Estimates, from a fitted model

# ML-estimated ΔH_f [eV/atom]
ZnH14SeO11: -1.07
Be2Ru: -0.35
Ga3Tb5: -0.62
CsO3: -0.68
AlPr2KO5: -3.37
Ga0.15Bi1.85Se3: -0.34
cobalt(III) selenide (Co2Se3): -0.37
SiHg: 0.10
PrCo4Si: -0.36
Fe2Ti3O: -1.10
TlSbS3: -0.27
HfF2: -3.06
In2Cs3Cl3F6: -2.58
diphosphorus trisulfide (P2S3): -0.25
CaCd2: -0.32
PtYGdS5: -1.62
ZrBr4: -1.58
Ca3La2N4: -1.29
ScP2 (space group #194): -1.04
NaAl0.25Ga0.75H4: -0.14
LuTi6Sn6: -0.50
ZnBr2O4: -0.45
Ba3YbSr2O7: -3.19
HoAl1.51Ni3.49: -0.59